| formula | theory | remark | work of separation [J/m²] |
|---|---|---|---|
| Nb(110) on GeO2(0001) (quartz structure) | ML-r2SCAN+rVV10 | this method failed a lab check | 3.1 |